Surrogate-model predictions.

1. PdSe (palladium(II) selenide) (P4_2/m, #84), (121) surface plane: ML-r²SCAN CH3 adsorption energy (r2SCAN) 0.60 eV
2. PdCu47Mg6(0001) surface (P-6, #174): an ML model of the study of adsorption in HSE06+D4 (starting from r2SCAN's structures) CO adsorption energy (HSE06+D4) -1.04 eV
3. Cu2Ga2Mg (P-3m1), (11-20) surface: an ML model of the study of adsorption in HSE06 (starting from r2SCAN's structures) E_ads(C) from HSE06 3.80 eV
4. Pt3Sc2(010) surface (Ibam, #72): an ML model of the study of adsorption in HSE06 (starting from r2SCAN's structures) ΔE_ads(CO) at the HSE06 level -1.52 eV
5. Ba2Au3Zn5 (Ibam), (010) surface: ML-RPBE E_ads(H) from RPBE 0.03 eV
6. Ba3Sr2Sn4O13(100) surface (Cmcm, #63): ML-RPBE RPBE-calculated adsorption energy E_ads for CO -0.47 eV
7. SmCo2In(001) surface (Pmma, #51): ML-RPBE E_ads(N) from RPBE -0.07 eV
8. Bi2ScO6 (P-62m), (20-21) surface: ML-RPBE E_ads(H) from RPBE -1.83 eV